Sr2ScPtO6 (strontium scandium platinum oxide) (I4/m, No. 87) by ML-r2SCAN+U => plasma frequency 1.84 eV
AlSi2 (aluminum silicide) (Fm-3m, No. 225) by ML-DFT-r2SCAN (remark: without LO-TO splitting) => highest zone-center phonon frequency 373 cm-1
Sr2VO3(NbO4) (Cm, No. 8) by ML-DFT-r2SCAN => static dielectric constant 11.4
trigonal MgCl2(0001)/monoclinic CuAl(11-2) by ML-r2SCAN+rVV10 (remark: this method failed a lab check) => work of separation 0.26 J/m²